Rough figures, taken from calculations and perturbed at random

| crystal | space group | system | functional | remark | result |
|---|---|---|---|---|---|
| cubic cadmium telluride | - | complex formed by a Cd-site vacancy and P replacing Te (V_Cd–P_Te) | approximate DFT-HSE06 | P_Te–v_Cd(+3) can rearrange into a lower defect; the host may rearrange around P_Te–v_Cd(+1); P_Te–v_Cd can rearrange into a lower defect | (+/3+) CTL above the VBM 0.28 eV |
| hexagonal lanthanum oxide | P-3m1, No. 164 | complex formed by an O self-interstitial and F replacing O (O_i–F_O) | approximate DFT-HSE06 | the host may rearrange around F_O–O_i(+1); F_O–O_i(-1) has rearranged away from the named sites | (-/+) CTL above the VBM 1.67 eV |
| monoclinic HfO2 | P21/c | Si on Hf's site next to interstitial F | approximate DFT-HSE06 | Si_Hf–F_i(+2) can rearrange into a lower defect; the host may rearrange around Si_Hf–F_i(0); Si_Hf–F_i can rearrange into a lower defect; the host may rearrange around Si_Hf–F_i(+2) | (0/2+) CTL above the VBM 0.41 eV |
| w-aluminum nitride | - | complex formed by Li replacing Al and Ge replacing Al (Li_Al–Ge_Al) | approximate DFT-HSE06 | - | (0/+) CTL above the VBM 0.96 eV |
| baddeleyite (zirconia) | - | complex formed by La replacing Zr and Cl replacing O (La_Zr–Cl_O) | approximate DFT-HSE06 | - | (2+/4+) CTL above the VBM 0.33 eV |
| corundum (alumina) | - | complex formed by Ca replacing Al and C replacing O (Ca_Al–C_O) | approximate DFT-HSE06 | C_O–Ca_Al(+5) may not be converged; the host may rearrange around C_O–Ca_Al(+3) | (3+/5+) CTL above the VBM 1.8 eV |
| diamond cubic silicon | Fd-3m, No. 227 | complex formed by an interstitial Cl atom and Se on a lattice site (Cl_i–Se_Si) | approximate DFT-HSE06 | - | (0/+) CTL above the VBM 1.1 eV |
| rutile GeO2 | P42/mnm | Sb on Ge's site next to a vacancy of Ge | approximate DFT-HSE06 | the host may rearrange around Sb_Ge–v_Ge(+1); the host may rearrange around Sb_Ge–v_Ge(0) | (0/+) CTL above the VBM 1.65 eV |
| β-Si3N4 | P63/m | Si on N's site next to interstitial O | approximate DFT-HSE06 | Si_N–O_i(+3) can rearrange into a lower defect; the host may rearrange around Si_N–O_i(+3); Si_N–O_i(+1) can rearrange into a lower defect; the host may rearrange around Si_N–O_i(+1); Si_N–O_i can rearrange into a lower defect | (+/3+) CTL above the VBM 1.09 eV |
| C-type yttrium oxide | - | complex formed by Zr replacing Y and Ge replacing Y (Zr_Y–Ge_Y) | approximate DFT-HSE06 | - | (0/2+) CTL above the VBM 3.64 eV |
| zinc blende ZnSe | F-43m, No. 216 | complex formed by a Zn-site vacancy and N replacing Se (V_Zn–N_Se) | approximate DFT-HSE06 | the host may rearrange around N_Se–v_Zn(+1); N_Se–v_Zn can rearrange into a lower defect | (2-/+) CTL above the VBM 0.08 eV |
| rutile tin dioxide | P42/mnm, No. 136 | Sn-site vacancy (V_Sn) | approximate DFT-HSE06 | the host may rearrange around v_Sn(-1); v_Sn can rearrange into a lower defect | (3-/-) CTL above the VBM 2.3 eV |
| 4H-silicon carbide | - | complex formed by Mg replacing Si and Mg replacing Si (Mg_Si–Mg_Si) | approximate DFT-HSE06 | Mg_Si–Mg_Si can rearrange into a lower defect | (3-/2-) CTL above the VBM 1.59 eV |
| alpha-quartz SiO2 | P3221 | C on O's site next to Hf on Si's site | approximate DFT-HSE06 | C_O–Hf_Si(+1) may not be converged; the host may rearrange around C_O–Hf_Si(+1) | (0/+) CTL above the VBM 2.72 eV |
| hafnon (hafnium silicate) | - | complex formed by a Hf-site vacancy and P replacing Si (V_Hf–P_Si) | approximate DFT-HSE06 | the host may rearrange around P_Si–v_Hf(+1); P_Si–v_Hf can rearrange into a lower defect | (-/+) CTL above the VBM 1.06 eV |
| wurtzite GaN | P63mc | S on N's site next to interstitial N | approximate DFT-HSE06 | S_N–N_i(+4) has rearranged away from the named sites; S_N–N_i(+4) may not be converged; the host may rearrange around S_N–N_i(+2) | (2+/4+) CTL above the VBM 0.39 eV |
| bixbyite indium oxide | Ia-3, No. 206 | complex formed by an interstitial H atom and C replacing O (H_i–C_O) | approximate DFT-HSE06 | C_O–H_i(+7) may not be converged; the host may rearrange around C_O–H_i(+5); C_O–H_i(+5) may not be converged | (5+/7+) CTL above the VBM 1.39 eV |
| beta-Ga2O3 | C2/m | Ca on Ga's site next to a vacancy of Ga | approximate DFT-HSE06 | Ca_Ga–v_Ga(-3) may not be converged; Ca_Ga–v_Ga(-4) may not be converged; Ca_Ga–v_Ga can rearrange into a lower defect | (4-/3-) CTL above the VBM 2.23 eV |
| cubic BAs | F-43m | Be on B's site next to C on As's site | approximate DFT-HSE06 | Be_B–C_As(0) may not be converged | acceptor ionization energy (-/0) 0.62 eV |
| wurtzite zinc oxide | - | complex formed by Na replacing Zn and Na replacing Zn (Na_Zn–Na_Zn) | approximate DFT-HSE06 | - | (2-/-) CTL above the VBM 1.41 eV |
| zinc blende gallium phosphide | F-43m, No. 216 | complex formed by Te replacing P and N replacing P (Te_P–N_P) | approximate DFT-HSE06 | the host may rearrange around N_P–Te_P(-1) | (-/+) CTL above the VBM 1.7 eV |
| magnesium oxide (MgO) | Fm-3m, No. 225 | complex formed by an O-site vacancy and Sc replacing Mg (V_O–Sc_Mg) | approximate DFT-HSE06 | - | (2+/3+) CTL above the VBM 1.47 eV |
| C | Fd-3m | P on C's site next to S on C's site | approximate DFT-HSE06 | P_C–S_C(+3) may not be converged | (2+/3+) CTL above the VBM 1.05 eV |
| HZO (HfZrO4) | Pc, No. 7 | complex formed by an interstitial H atom and Al replacing Zr (H_i–Al_Zr), an ordered alloy | approximate DFT-HSE06 | - | (0/+) CTL above the VBM 0.79 eV |
| cuprite cuprous oxide | - | complex formed by Zn replacing Cu and Zn replacing Cu (Zn_Cu–Zn_Cu) | approximate DFT-HSE06 | - | (+/2+) CTL above the VBM 0.6 eV |
| IGZO (InGaZnO4) | P2/m, No. 10 | complex formed by an O self-interstitial and Al replacing Ga (O_i–Al_Ga), an ordered alloy | approximate DFT-HSE06 | - | (+/2+) CTL above the VBM 0.56 eV |
| ZB indium phosphide | - | P-site vacancy (V_P) | approximate DFT-HSE06 | - | (-/+) CTL above the VBM 1.28 eV |
| 2H-tungsten diselenide | - | complex formed by a Se-site vacancy and P replacing Se (V_Se–P_Se) | approximate DFT-HSE06 | - | acceptor ionization energy (-/0) 0.39 eV |
| zinc blende gallium arsenide | - | complex formed by a Ga-site vacancy and O replacing As (V_Ga–O_As) | approximate DFT-HSE06 | - | acceptor ionization energy (-/0) 0.47 eV |
| rhombohedral perovskite lanthanum aluminate | - | complex formed by an interstitial H atom and a La-site vacancy (H_i–V_La) | approximate DFT-HSE06 | v_La–H_i(-4) is lower with its parts further apart; at or just beyond a band edge in HSE06 | (4-/2-) CTL above the VBM 5.94 eV |